Estimates, from a fitted model

compound | ML-estimated optical dielectric constant
Si₀.₅F₀.₅ | 4.29
Cu2ZnSi0.03Sn0.97Se4 | 8.7
CF₇Na₃ | 1.64
Y₁.₇Tb₀.₃O₃ | 3.58
BiCaLaO₄ | 4.79
Gd₂Pt₂Se₇ (Fd3̄m, no. 227) | 12.8
Br₁.₉N₀.₁O₅ (P2₁/c, no. 14) | 3.77
CaNi₃O₁₂Sn₄ | 4.11
NaN0.25I0.75O3 (R-3c) | 2.93
NiS₁.₅Se₀.₅ | 11.1
GaO₄PrSr | 4.06
CoEu₂MnO₆ | 6.4
Ga₂S₄Tb | 6.0
CeHO2 | 3.71
Lu₂O₁₁Sn₄ | 3.89
Sm2Hf2Te7 | 12.4
Be₃CrS₅Tl | 6.7
Yb2CuO4 | 5.5
Cl₈Mo₂N₂NaNb | 4.61
BaS₀.₀₂O₀.₉₈ (Fm3̄m, no. 225) | 3.85
TlFe4P12 | 19.6
AgGaO₅Tm₂ | 4.05
Ba₂N₃Sb (Immm, no. 71) | 6.1
AgBr₉Si₂ | 3.41
MgTi4Ag3S12 | 11.0
Ca₂Ce₃S₁₄Sb₃ | 7.2
ZnBiAsO | 13.4
F₆IRb | 2.39
Ba₄Na₂O₁₉P₄S₂ | 2.68
Au₂S₃ | 9.4
NbSe₀.₄O₁.₆ | 10.4
La₁.₃Y₀.₇O₃ (P3̄m1, no. 164) | 4.02